AcAlO$_{3}$ (R$\bar{3}$, no. 148) (temp. 300 K) was studied in ML-r2SCAN, where its isotopically pure lattice thermal conductivity equals 4.2 W/(m K).
Within ML-r2SCAN, a-As$_{21}$Ge$_{6}$Se$_{73}$ (remark: a learned potential made the glass) is found to have a static dielectric constant of 9.5.
Within ML-r2SCAN, La$_{3}$Mg deposited on amorphous zirconia (remark: a learned potential made the glass) is found to have a unrelaxed work of separation of 3.57 J/m².
AlSb (P6$_{3}$mc, no. 186) was studied in ML-r2SCAN+rVV10 (remark: without LO-TO splitting), where its highest zone-center phonon frequency equals 334 cm-1.
Ti$_{2}$B$_{2}$N (P6/mmm, no. 191) was studied in ML-r2SCAN, where its shear modulus equals 232 GPa.
LiSiBO$_{4}$ (I$\bar{4}$, no. 82) (temp. 300 K) was studied in ML-r2SCAN, where its isotopically pure lattice thermal conductivity equals 28.0 W/(m K).
AcGe$_{3}$ (R$\bar{3}$m, no. 166) was studied in ML-r2SCAN, where its estimated band gap equals 0.00 eV.
Within ML-r2SCAN+rVV10, Al$_{2}$SiO$_{5}$ (001) with a rhodium (111) overlayer (remark: this method failed a lab check) is found to have a work of separation of 1.07 J/m².